Values estimated by a neural network for possibly hypothetical materials (not simulated directly).

hexagonal Y$_3$Co$_2$Fe [P6$_3$/mmc] / ML-DFT-r2SCAN / resistivity scaling figure of merit ρλ for the best axis 25.4 ×10⁻¹⁶ Ω m²
Fe6CoIr [P4/mmm] / ML-DFT-r2SCAN / resistivity scaling figure of merit ρλ for the best axis 13.1 ×10⁻¹⁶ Ω m²
trigonal ScMnCP [P$\bar{3}$m1] / ML-DFT-r2SCAN / resistivity scaling figure of merit ρλ for the best axis 25.2 ×10⁻¹⁶ Ω m²
orthorhombic Mg$_2$Zn$_2$In$_3$ [Cmcm] / ML-DFT-r2SCAN / resistivity scaling figure of merit ρλ for the best axis 10.8 ×10⁻¹⁶ Ω m²
BaCaZn10 [Pmmm] / ML-DFT-r2SCAN / resistivity scaling figure of merit ρλ for the best axis 11.0 ×10⁻¹⁶ Ω m²
Ti4ZrN5 [Immm] / ML-DFT-r2SCAN / resistivity scaling figure of merit ρλ for the best axis 6.21 ×10⁻¹⁶ Ω m²
orthorhombic Ac$_3$Sb$_2$F [Cmcm] / ML-r²SCAN+rVV10 / resistivity scaling figure of merit ρλ for the best axis 31.4 ×10⁻¹⁶ Ω m²
MgTi2Co3 [P4/mmm] / ML-DFT-r2SCAN / resistivity scaling figure of merit ρλ for the best axis 13.7 ×10⁻¹⁶ Ω m²
orthorhombic AgMoO$_3$ [Pmmm] / ML-DFT-r2SCAN / resistivity scaling figure of merit ρλ for the best axis 12.0 ×10⁻¹⁶ Ω m²
TiFe2Te8Mo [Cm] / ML-DFT-r2SCAN / resistivity scaling figure of merit ρλ for the best axis 45.3 ×10⁻¹⁶ Ω m²
CaAl14In6Ni2 [P-1] / ML-DFT-r2SCAN / resistivity scaling figure of merit ρλ for the best axis 12.6 ×10⁻¹⁶ Ω m²
NAg6Sn2 [P4/mmm] / ML-DFT-r2SCAN / resistivity scaling figure of merit ρλ for the best axis 14.5 ×10⁻¹⁶ Ω m²